{"formula": "(100) CoRa2S3 surface", "sg": "Pnma", "xc": "ML-r²SCAN+rVV10", "occupied surface-state energy relative to the VBM [eV]": 0.157}
{"formula": "Fe7Al7TlGeSb8O48", "sg": "C2", "xc": "ML-r²SCAN+U", "energy of the lowest non-ferromagnetic order relative to the ferromagnetic state [meV per magnetic atom]": -9}
{"formula": "(110) ordered Mg0.25Cd0.5Zn0.25S surface", "sg": "I-4", "case": "from the bulk band edges", "xc": "ML-r²SCAN+rVV10", "CBM depth below vacuum [eV]": 4.17}
{"formula": "CrCoBr6", "sg": "P-1", "xc": "ML-r²SCAN+U", "n-type DOS effective mass [m_e]": 5.1}
{"formula": "AuLaSb", "sg": "P63/mmc", "xc": "ML-r²SCAN+rVV10", "P-wave velocity V_P [km s⁻¹]": 3.71}
{"formula": "Sn2Ti2Gd2O11", "sg": "P-1", "case": "absolute temperature 300 K", "xc": "ML-r2SCAN", "isochoric heat capacity Cv [MJ/(m³ K)]": 2.57}
{"formula": "GeNb2O6", "sg": "Pbcn", "xc": "ML-r²SCAN+U and HSE06", "highest LO frequency of the IR-active modes [cm-1]": 895}
{"formula": "(10-14) sodium hexafluorotantalate surface", "sg": "R-3", "xc": "ML-r2SCAN", "predicted energy gap at the surface [eV]": 6.72}
{"formula": "Pt6RhSb", "sg": "P-1", "xc": "ML-r2SCAN", "remark": "probably metallic, and in good metals electrons carry most of the heat", "minimum lattice thermal conductivity κ_min [W m⁻¹ K⁻¹]": 0.645}
{"formula": "BiSbCl8", "sg": "P21/c", "xc": "ML-r²SCAN+rVV10 shifted to the HSE06 gap", "index of refraction n for 589 nm light": 2.02}
{"formula": "Er3Ru2As2Si", "sg": "Cmcm", "xc": "ML-r2SCAN", "mean atomic volume [Å3/atom]": 19.1}
{"formula": "amorphous SiYON (30.6 at.% Si, 12.5 at.% Y, 10.8 at.% O and 46.1 at.% N)", "xc": "ML-r²SCAN with HSE06's shift", "remark": "a learned potential made the glass; this method failed a lab check", "real part of the refractive index at 633 nm": 2.096}
{"formula": "Cu2Pt3Sc", "sg": "P6/mmm", "xc": "ML-r2SCAN", "interband contribution to ε_2 at 1.5 eV": 31.2}
{"formula": "RhSnNi9Fe2", "sg": "P2", "xc": "ML-r2SCAN", "interband contribution to ε_2 at 1 eV": 43.9}
{"formula": "In2Cu3La", "sg": "Cmmm", "xc": "ML-r2SCAN", "interband contribution to ε_2 at 0.75 eV": 32.8}
{"formula": "AgCuP2O8", "sg": "P21/m", "xc": "ML-HSE06", "predicted direct band gap [eV]": 1.64}